Estimates, from a fitted model

Each compound, then its ML-estimated fundamental band gap [electron volts]
Co2PHO5, 4.0
cubic Y0.03Lu1.97O3 [Ia-3, cubic], 5.6
AlK3S3, 3.8
Sr3NbHoHgO8, 3.5
KTmS1.97Se0.03, 3.9
monoclinic LaMn0.92Nb0.08O3 [P21/c, monoclinic], 1.2
CrCsSe2, 1.3
Sb1.4As0.6H4AuF16, 3.2